At the ML-r²SCAN+rVV10 level, a neutral vacancy on the tellurium sublattice (v_Te) in triclinic V5Te4 in P-1 (in the tellurium-rich limit) shows a defect formation energy of 3.29 eV.

According to ML-r2SCAN meta-GGA, a dilute Sb solute in Mo in Im-3m has a heat of solution from its element of 0.73 eV.

According to ML-r2SCAN meta-GGA, a neutral vacancy on the nitrogen sublattice (V_N) in tetragonal YZr2N3 in P4/nmm (in the nitrogen-rich limit) has a defect formation energy of 3.52 eV.

According to ML-HSE06 hybrid DFT, triclinic Si13H9AlBCl6N in P-1 has a predicted band gap of 2.58 eV.